Approximate values from a learned model for possibly hypothetical materials:

With ML-DFT-r2SCAN, we obtain for a neutral oxygen vacancy (VO) in Ni3ScO6 (R-3) (O-rich) an E_f of 1.82 eV. Calculations on a neutral nitrogen vacancy (VN) in Hf3GeN (Cmcm) (N-rich) with ML-DFT-r2SCAN yield an E_f of 4.32 eV. Calculations on a neutral sulfur vacancy (VS) in La3ScS6 (R-3) (S-rich) with ML-r²SCAN+rVV10 yield an E_f of 4.78 eV. Calculations on a neutral O vacancy in O2IrSi (F-43m) (O-rich) with ML-DFT-r2SCAN yield an E_f of 3.08 eV. Calculations on a neutral O vacancy in AlTaO4 (C2/m) (O-rich) with ML-DFT-r2SCAN yield an E_f of 6.55 eV. With ML-DFT-r2SCAN, we obtain for a neutral beryllium vacancy (VBe) in BeCN2 (P6_3cm) (Be-rich) an E_f of 5.23 eV. With ML-DFT-r2SCAN, we obtain for a neutral lanthanum vacancy (VLa) in LaGa7N8 (Cm) (La-rich) an E_f of 7.26 eV. With ML-r²SCAN+rVV10, we obtain for a neutral bismuth vacancy (VBi) in K3Bi (P6_3/mmc) (Bi-rich) an E_f of 2.25 eV.